Estimated by a model fitted to DFT

surrogate r2SCAN+rVV10 run on PdCoO2(01-12)/Mg(10-11) finished: work of separation = 2.75 J/m²
surrogate r2SCAN+rVV10 run on K(110) coating on MoN(10−10) (remark: this method has passed no lab check, and failed one on pairs that react) finished: work of separation = 1.04 J/m²
surrogate r2SCAN+rVV10 run on LuMg(110)/Ba3SiO5(110) (remark: this method failed a lab check: work of separation) finished: work of separation = 1.63 J/m²
surrogate r2SCAN+rVV10 run on AcH2(110)/Sr(0001) finished: work of separation = 0.87 J/m²